Bi5TiPt4 intermetallic in P4/mmm, tetragonal was studied in ML-r²SCAN, where its intraband plasma frequency equals 4.67 eV.
Mn5V2Cr4Fe2 intermetallic in Pm, monoclinic was studied in ML-r²SCAN, where its intraband plasma frequency equals 2.77 eV.
CaScPd2Ga2 intermetallic in P-3m1, trigonal was studied in ML-r²SCAN, where its intraband plasma frequency equals 5.01 eV.
Within ML-r2SCAN, from the Fermi surface, Nb3As in Pm-3n is found to have a mean plasma frequency of 2.71 eV.
Within ML-r²SCAN, LaMnCoGe2 in Amm2 is found to have an intraband plasma frequency of 1.64 eV.
Within ML-r²SCAN, Ti4PtRu intermetallic in P4/mmm, tetragonal is found to have an intraband plasma frequency of 3.76 eV.
Within ML-r²SCAN, YMg2Ir intermetallic in Cmcm, orthorhombic is found to have an intraband plasma frequency of 3.83 eV.
Within ML-r²SCAN, barium calcium magnesium oxide (Ba3Ca6MgO2) in C2, monoclinic is found to have an intraband plasma frequency of 1.45 eV.